Neural-network predictions for materials that may not exist

Q: What does ML-r2SCAN shifted to the HSE06 gap give for Cs3Rb2PuO6 [C2/m]?
A: The predicted absorption edge offset above Eg is 0.172 eV.

Task: estimate the ML-r2SCAN shifted to the HSE06 gap result for tetragonal Cs1 F5 Ge1 [P4/mmm, No. 123].
Answer: predicted absorption edge offset above Eg 0.708 eV

Q: What does ML-r2SCAN+rVV10 shifted to the HSE06 gap give for Ba6SeS5 [C2/m]?
A: The predicted absorption edge offset above Eg is 0.182 eV.

Task: estimate the ML-r2SCAN shifted to the HSE06 gap result for Mn5Al3Bi2F25 [C2/c].
Answer: predicted absorption edge offset above Eg 0.215 eV